ML estimates for known or invented materials (not first-principles results).

stack with a mixed oxide of titanium (75%) and vanadium (25%) between amorphous SiO2 and amorphous HfO2
functional: ML-DFT-r2SCAN
remark: a learned potential made the glass; this method failed a lab check; the HfO2 is largely crystalline
threshold voltage shift: -0.172 V

(100)-oriented CuCo2Se4 surface (Fd-3m, No. 227)
functional: ML-DFT-r2SCAN
work function: 5.24 eV

(110)-oriented Sc2RuAg2 surface (I4/mmm, No. 139)
functional: ML-r2SCAN+rVV10
γ_surf: 1.66 J m⁻²

film of Sn(100) on pseudobrookite-structured Ta3N5(011)
functional: ML-r2SCAN+rVV10
remark: this method failed a lab check
interfacial work of separation: 0.77 J m⁻²

non-crystalline HfO2–TiO2–SrO (60 mol% HfO2, 25 mol% TiO2, 15 mol% SrO)
functional: ML-r2SCAN with HSE06's shift
remark: a learned potential made the glass; this method failed a lab check
estimated Tauc bandgap Eg: 4.45 eV

Sb14B19N19Te14S7 (P-1, No. 2)
functional: ML-r2SCAN+rVV10
estimated band gap: 0.62 eV

trigonal GaPO4(0001)/hexagonal AlN(10-10)
functional: ML-r2SCAN+rVV10 with HSE06 band edges
barrier height for holes going from GaPO4 to AlN: -1.99 eV

cubic Al(111)/tetragonal CuGaS2(101) interface
functional: ML-r2SCAN+rVV10
remark: this method failed a lab check
interfacial work of separation: 1.01 J m⁻²